ML-r²SCAN+rVV10 predicts that a neutral Ge vacancy in GeSb2S4 (R-3m) (in the germanium-rich limit) has a change in total magnetic moment of 0.00 μB.
ML-r²SCAN+U shifted to the HSE06 gap gives Ca3Fe2Zr2GeO12 (I41/acd) a real part of the refractive index at 589 nm with the electric field perpendicular to c of 1.95.
ML-r²SCAN+rVV10 predicts that cubic ZrN(100) grown on cubic Nb3Pt(100) has a contact potential difference of -2.14 eV.
ML-r2SCAN predicts that Zr3SnO (Cmcm) has a transverse sound velocity of 2.65 km s⁻¹.
ML-r²SCAN+rVV10 and r²SCAN predicts that Ca2MgSbAs (Cmc21) has a strongest IR peak position of 228 cm-1.
ML-r2SCAN predicts that MgMo4Rh5 (P4/mmm) has an interband ε2 at 2 eV of 37.3.
ML-r²SCAN+rVV10 predicts that Ba2ScZrAs4 (P2/m) has a stiffness matrix element C11 of 101 GPa.
ML-r2SCAN predicts that LuBi2O4Cl (P4/mmm) (evaluated at temperature T = 300 K) has a percent 4-phonon contribution to τ⁻¹ of heat-carrying phonons of 9.9.